Surrogate-model predictions

When I4/mcm CuAl2(211) on Pm-3m ThRh3(111) is calculated with surrogate r2SCAN+rVV10, the work of separation is 3.8 J/m^2.
When a film of SrAg$_5$(11$\bar{2}$1) on TiS$_3$(10$\bar{1}$) is calculated with surrogate r2SCAN+rVV10 (remark: this method failed a lab check: work of separation), the work of separation is 1.1 J/m^2.
We ran surrogate r2SCAN+rVV10 on a film of SrHCl(001) on SrTe(100) and found that its work of separation is 0.2 J/m^2.
When the Cu$_3$Au(111)/Ti-terminated PbTiO$_3$(100) (tetragonal perovskite type) interface is calculated with surrogate r2SCAN+rVV10 (remark: this method failed a lab check: a work of adhesion's change between two substrates), the work of separation is 1 J/m^2.
We ran surrogate r2SCAN+rVV10 on a film of CuAl$_2$(110) on Sr$_4$P$_2$O(101) (remark: this method failed a lab check: work of separation) and found that its work of separation is 1.4 J/m^2.
We ran surrogate r2SCAN+rVV10 on Pnma LaInO3(001) on Pnnm InS(100) and found that its work of separation is 0.7 J/m^2.
We ran surrogate r2SCAN+rVV10 on a film of Cr$_2$AlC(0001) on Al$_6$Ge$_5$(10$\bar{1}$1) (remark: this method failed a lab check: work of separation) and found that its work of separation is 3.5 J/m^2.
When a film of MoC(11$\bar{2}$0) on AlF$_3$(10$\bar{1}$1) is calculated with surrogate r2SCAN+rVV10 (remark: this method failed a lab check: work of separation), the work of separation is 0.9 J/m^2.